# Properties predicted by machine learning for known or invented materials

| crystal | space group | case | method | result |
|---|---|---|---|---|
| La5K6 | Immm | - | ML-r²SCAN | heat of formation 0.12 eV atom⁻¹ |
| Si2CO6 | #148 | neutral V_O, O-rich | ML-r²SCAN | formation enthalpy 4.42 eV |